ML estimates for possibly hypothetical materials (not calculations):

Crystal	Symmetry	Method	Result
Ta3V2In2Fe4Sn5	P-3m1	ML-r²SCAN	formation energy with SOC 0.00 eV/atom
La4Ti3O8S4	C2	ML-r2SCAN + spin-orbit coupling	conduction band spin-splitting energy 0.1 meV